formula & space group & system & theory & remark & result \\
\hline
Mn$_{3}$Co$_{4}$Si & I4/mmm & - & ML-LDA & - & estimated band gap 0.00 eV \\
amorphous Ca65Zr35 oxynitride with 50% N & - & - & ML-r²SCAN with HSE06's shift & a learned potential made the glass; this method failed a lab check & estimated Tauc gap 2.98 eV \\
ML GaSe supported on ZrSiS & - & - & ML-r²SCAN+rVV10 & - & ideal work of separation (unrelaxed) 0.27 J/m2 \\
Mg$_{4}$Cu & C2/c & - & ML-r2SCAN & - & intraband plasma frequency 5.93 eV \\
BaPtAu$_{11}$(101) slab & C2/m & - & ML-r2SCAN & - & surface energy 0.88 J/m2 \\
La6Bi2ON & Fm-3m & (110) surface & ML-r²SCAN+rVV10 & - & surface energy 0.98 J/m2 \\
non-crystalline aluminum yttrium oxynitride (Al$_{0.67}$Y$_{0.33}$O$_{1.11}$N$_{0.26}$) & - & - & ML-r²SCAN+rVV10 & a learned potential made the glass & energy of formation ΔE$_{f}$ -3.04 eV atom⁻¹ \\
Cr$_{3}$Fe$_{3}$Ge$_{2}$ & Pm$\bar{3}$m & - & ML-r2SCAN & - & ΔH$_{f}$ 0.08 eV atom⁻¹ \\
non-crystalline Sn$_{0.73}$Ti$_{0.12}$Ga$_{0.1}$In$_{0.05}$O$_{x}$ & - & - & ML-r²SCAN with HSE06's shift & a learned potential made the glass; this method failed a lab check & estimated Tauc gap 2.76 eV \\
Ca$_{4}$Ga$_{7}$(011) slab & C222$_{1}$ & - & ML-r2SCAN & - & work function φ 3.37 eV \\
Sc$_{3}$GaS$_{6}$ & Cmc2$_{1}$ & - & ML-r2SCAN & - & average LTC at 300 K excluding isotope scattering, from r2SCAN Boltzmann transport calculations 2.86 W/(m·K) \\
Sr$_{2}$MgO$_{2}$(SO$_{4}$) & Pmma & - & ML-r2SCAN & - & conduction-band effective mass 0.53 m_e \\